Output of a DFT surrogate for real and hypothetical materials

| Compound | Space group | Functional | Shear modulus [GPa] |
|---|---|---|---|
| Bi$_2$Al$_4$Ba$_3$F$_{36}$ | P1 | ML-r2SCAN+rVV10 | 14.2 |
| YCsSe$_2$ | P6$_3$/mmc | ML-DFT-r2SCAN | 23.3 |
| Zn$_2$Pb$_3$F$_6$ | P$\bar{3}$ | ML-r2SCAN+rVV10 | 13.5 |
| Pd$_3$BaSi$_5$ | P6$_3$mc | ML-DFT-r2SCAN | 45.4 |
| HfTiP2 | P-6m2 | ML-DFT-r2SCAN | 95 |
| Sr$_2$(HCO$_3$)F·H$_2$O | P2$_1$/m | ML-DFT-r2SCAN | 24.1 |
| InAl2Sb3 | Imm2 | ML-r2SCAN+rVV10 | 29.2 |
| HgTlCa$_9$P$_2$Se$_7$ | P2$_1$/m | ML-DFT-r2SCAN | 29.5 |
| Ni2Mo3PO11 | P-3 | ML-r2SCAN+U | 59 |
| OsY$_2$I$_2$ | R$\bar{3}$m | ML-r2SCAN+rVV10 | 17.1 |
| Ga$_3$RhSr$_4$ | Pmm2 | ML-DFT-r2SCAN | 16.3 |
| Zn4Cd2CuPd2Au12 | P-6m2 | ML-DFT-r2SCAN | 26.0 |
| SrTl$_2$Te$_{10}$Ir$_5$ | Cmcm | ML-DFT-PBEsol | 26.5 |
| CuPd$_4$Y$_2$Si$_3$ | Pnma | ML-DFT-r2SCAN | 47.5 |
| Ca$_2$Mn$_6$Ga$_{29}$SiPt$_3$ | R$\bar{3}$m | ML-DFT-r2SCAN | 49.0 |
| NiSn(PO4)2 | P21/m | ML-r2SCAN+U | 51 |